ML estimates for materials that may not exist (not calculations).

We ran ML-r2SCAN+rVV10 with HSE06 band edges on monolayer SnS2 on TiSe2 (remark: this method failed a lab check) and found that its n-type barrier height is 0.5 eV.
When Mo(100)/1L-MoSSe (Se side down) is calculated with ML-r2SCAN+rVV10 with HSE06 band edges (remark: this method failed a lab check), the n-type barrier height is 0.8 eV.
When Bi(01-12)/1L-PtS2 is calculated with ML-r2SCAN+rVV10 with HSE06 band edges (remark: this method failed a lab check), the n-type barrier height is 0.6 eV.
When Rh(111)/1L-WSSe (S side down) is calculated with ML-r2SCAN+rVV10 with HSE06 band edges (remark: this method failed a lab check), the n-type barrier height is 0.8 eV.